| Formula | Space group | System | Method | Remark | Result |
|---|---|---|---|---|---|
| triclinic C30H34P2Se2 | P1, No. 1 | - | ML-r2SCAN+rVV10 | - | mean electron effective mass 4.4 electron masses |
| Gd2SeS8O3 | P-1 | (110) surface, from the bulk band edges | ML-r²SCAN | - | ionization potential 6.21 eV |
| Sc3GaN2 | P63/mmc | (10-13) surface | ML-r²SCAN | - | work function 3.15 eV |
| triclinic Li2CdZn3Ga2S8 | P1, No. 1 | - | ML-r²SCAN | - | electronic permittivity by r2SCAN 4.95 |
| β-Ga0.75Al1.25O3/β-Al0.5In0.25Ga1.25O3 grown on β-Al0.75Ga1.25O3(−201) | - | - | an ML model of a dielectric-dependent hybrid+SOC | this method failed a lab check | electron barrier from the first layer into the second -0.84 eV |
| (11-20) rhombohedral LaHf6Zn3Si11Au3 surface | R3m, No. 160 | - | an ML model of the study of adsorption in HSE06+D4 (starting from r2SCAN's structures) | - | adsorption energy of CO by HSE06+D4 -1.69 eV |
| amorphous Cu57Ge43 oxide | - | - | ML-r2SCAN+rVV10 | a learned potential made the glass | formation energy -1.50 eV/atom |
| CdS0.375Se0.5625Te0.0625/MgSe0.75Te0.25 on ZnTe(001) | - | - | ML-HSE06+SOC | this method failed a lab check | electron barrier from the first layer into the second 1.27 eV |